Estimates, from a fitted model

For each compound: ML-estimated enthalpy of formation ΔH_f [eV atom⁻¹]; ML-estimated Debye temperature [K]; ML-estimated incompressibility [GPa]; ML-estimated elastic modulus [GPa]
Cl2Co4H8Pb is -0.19, 285, 40.6, 58
Ag2Sb is 0.01, 186, 73, 59
H5Nb (C2/m) is 0.05, 412, 42.2, 61
Br4NaNd is -2.10, 154, 19.7, 22.3
Na3O is -0.99, 287, 21.9, 21.4
AlLa3Ni2O8 is -2.99, 445, 154, 195
Ga2O5Si is -2.61, 603, 147, 202
EuFeO6W is -2.56, 388, 143, 168
SnTi3 is -0.38, 297, 111, 119
Hf3.94Zr0.06N2.48 is -1.59, 374, 213, 305
Cu3Sb0.31Sc0.69S4 is -0.67, 295, 73, 69
Ag2S7SeSiSr is -0.69, 234, 35.1, 43.3
TbPSe4 is -0.99, 199, 37.2, 42.5
diniobium carbide is -0.60, 494, 236, 287
Ca2MnS4 is -1.64, 318, 54, 63
Mg3CuPt2 is -0.61, 272, 110, 113